formula, symmetry, method, real relative permittivity (n² − k²) at 633 nm
Ni8BaSrB2, P6/mmm, ML-r2SCAN meta-GGA, -1.7
Sc2GeSe, Pmmn, ML-r2SCAN meta-GGA, 6.0
Co4La8Ba, I4/m, ML-r2SCAN meta-GGA, -2.5
Zr3Pd2ZnPt3, P-62m, ML-r2SCAN meta-GGA, 6.4
Ca4SiAg, C2/c, ML-r2SCAN meta-GGA, -5.6
TiHfMgSc, P4mm, ML-r2SCAN meta-GGA, -5.8
Hf9Mo4B, P63/mmc, ML-r2SCAN meta-GGA, 2.1
ZnIrHfSc, F-43m, ML-r2SCAN meta-GGA, -1.3
Ir4In16Y3Ca, Cmcm, ML-r2SCAN meta-GGA, 0.4
Ca2Ti, P2/c, ML-r2SCAN meta-GGA, -7.0
V2BaSb2, Pnma, ML-r2SCAN meta-GGA, 9.0
Mn12Ni6Te, Im-3, ML-r2SCAN meta-GGA, 3.4
Sc4Ga2SiGePd8, Amm2, ML-r2SCAN meta-GGA, 1.4
Mg7Zn5Rh5Au7, P2/m, ML-r2SCAN meta-GGA, -7.4
LaMgGa2Al2, P-3m1, ML-r2SCAN meta-GGA, -8.2
ZnAgPdHf, F-43m, ML-r2SCAN meta-GGA, -4.5
CaCuZn2Ga, Imm2, ML-r2SCAN meta-GGA, -16.4
Mg2CaSi2, I4/mmm, ML-r2SCAN meta-GGA, 12.8
Ru4TiSc3, P4/mmm, ML-r2SCAN meta-GGA, 9.4
Zr3PbC2Se2, P3m1, ML-r2SCAN meta-GGA, 2.2
BeIrTe, P4/nmm, ML-r2SCAN meta-GGA, 6.9
Ga2RhBa, Cmcm, ML-r2SCAN meta-GGA, -6.0
Tl10Fr5As3Se3, P2/m, ML-r2SCAN+rVV10, 9.6
Sn6SbSe3S2, C2/m, ML-r2SCAN+rVV10, 7.2